Machine-learning estimates for known or invented materials (not simulated directly)

## tetragonal La₂PtGa₁₀ intermetallic (space group No. 139)
ML-DFT-r2SCAN results
plasma energy ħω_p: 3.63 eV

## amorphous Si61Y34Ti5 oxynitride with 38% N
an ML model of a learned potential results
dens.: 3.71 g/cc

## U3MnFe2Si9 (space group I4mm)
ML-DFT-r2SCAN results
incompressibility: 129 GPa

## orthorhombic Ca₂CdBiP (calcium cadmium bismuth phosphide) (space group No. 36)
ML-r²SCAN+rVV10 results
hole effective mass mp*: 0.297 m_e

## MgB₂ deposited on Ge(100)
ML-DFT-r2SCAN results
interface energy E_int: 0.92 J/m²

## Au(111)/1L-BiOBr contact
ML-r²SCAN+rVV10 results
unrelaxed work of adhesion: 0.39 J/m²

## tetragonal IrPtAg intermetallic (space group No. 129)
ML-DFT-PBEsol results
estimated band gap: 0.00 eV

## Ti₂Cu₃ deposited on AlAs(001)
ML-r²SCAN with HSE06 band edges results
remark: this method failed a lab check
electron Schottky barrier: 0.75 eV

## Sr2Ca4Mg4GeAu7 (space group Fm-3m)
ML-DFT-r2SCAN results
plasma energy ħω_p: 3.14 eV

## monoclinic SrLaTcN₄ (strontium lanthanum technetium nitride) (space group No. 11)
ML-DFT-r2SCAN results
incompressibility: 66 GPa

## Mn5Bi2Si (space group I4/mmm)
ML-DFT-r2SCAN results
ΔEf: -0.01 eV per atom

## film of tetragonal CdZnTe₂(100) [zincblende (110)] on cubic BaSnO₃(110), lattice match 4
ML-r²SCAN+rVV10 results
remark: this method failed a lab check
W_sep: 0.86 J/m²